Properties predicted by machine learning for known or invented materials:

| crystal | symmetry | case | method | remark | result |
|---|---|---|---|---|---|
| Ir (001) bonded to anti-CdI2-structured Ta2C (01−12) | - | - | ML-r2SCAN+rVV10 | this method failed a lab check | work of separation W_sep 5.28 J/m^2 |
| (110)-oriented TiNbS4 surface | C2/m, No. 12 | - | ML-r2SCAN+rVV10 | - | surface formation energy 0.38 J/m^2 |
| CsAg2VCl8 | P-1, No. 2 | - | ML-r2SCAN+rVV10 | - | predicted energy band gap 0.08 eV |
| Sr4GeS2 | I41/amd | (100) surface, from the bulk band edges | ML-HSE | - | valence band maximum below the vacuum level 2.90 eV |
| (101)-oriented Cd4CaO5 surface | I4/mmm, No. 139 | - | ML-r²SCAN | - | r²SCAN adsorption energy of OH 1.23 eV |
| cubic BaSe (100) on orthorhombic V3B4 (001), fit 2 | - | - | ML-r2SCAN+rVV10 | this method failed a lab check | work of separation W_sep 1.37 J/m^2 |
| arsenene monolayer/Pd (110) interface | - | - | ML-r2SCAN+rVV10 with HSE06 band edges | this method failed a lab check | electron barrier height 0.98 eV |
| (011)-oriented FeRh5Pt6 surface | Immm, No. 71 | - | ML-r²SCAN | - | surface formation energy 2.26 J/m^2 |
| RaSrHgO3 | Pm, No. 6 | - | ML-HSE | - | predicted energy band gap 3.45 eV |
| amorphous SiO2/HfO2 with an oxide layer of 75% Ti and 25% Sr | - | - | ML-r²SCAN | a learned potential made the glass; this method failed a lab check; the HfO2 is largely crystalline | gate threshold voltage shift -0.395 V |
| WSi2N4 monolayer/Sn (101) interface | - | - | ML-r2SCAN+rVV10 with HSE06 band edges | this method failed a lab check | electron barrier height 1.09 eV |
| Cs2Te2 | P-62m, No. 189 | - | ML-r2SCAN+rVV10 | - | conduction-band effective mass 0.41 mₑ |
| Y3Ga5Se12 | C2 | neutral Y vacancy, Y-rich | ML-r²SCAN | - | formation energy E_f 7.65 eV |
| rhombohedral NaScO2 (10-14) on tetragonal Sr3SiO5 (100) | - | - | ML-r2SCAN+rVV10 | this method failed a lab check | work of separation W_sep 0.79 J/m^2 |
| Ni3AlTeS | P63mc, No. 186 | - | ML-r²SCAN | - | shear modulus 26.2 GPa |
| PbZr0.25Sn0.75O3/PbHfO3 heterojunction on a (001) LaScO3 substrate | - | - | an ML model of a dielectric-dependent hybrid + spin-orbit coupling | this method failed a lab check | conduction band discontinuity ΔEc (positive if higher in PbHfO3) 0.22 eV |